Predictions of a model fitted to DFT for known or invented materials (not calculations):

[ML-r2SCAN+U] monoclinic Ni2FeO3 (nickel iron oxide) (Cm): transverse wave speed cT = 3.40 km/s
[ML-DFT (r2SCAN)] BiGaTeO6 (P312): transverse wave speed cT = 3.10 km/s
[ML-DFT (r2SCAN)] tetragonal Mn-Ni-Au-Ga compound Mn2Ni3AuGa2 (P-4m2): transverse wave speed cT = 2.04 km/s
[ML-DFT (r2SCAN)] Ba4CuAl3 (Pmm2): transverse wave speed cT = 1.50 km/s
[ML-r2SCAN+rVV10] YHf7Se6S6 (Pmmn): transverse wave speed cT = 2.43 km/s
[ML-DFT (r2SCAN)] ScSn12C4O3 (Pca21): transverse wave speed cT = 2.31 km/s
[ML-DFT (r2SCAN)] Mg2Ga3Ni2Pt (P-3m1): transverse wave speed cT = 2.45 km/s
[ML-DFT (r2SCAN)] hexagonal La21Mn3CoGe39 (lanthanum manganese cobalt germanide) (P-6): transverse wave speed cT = 2.54 km/s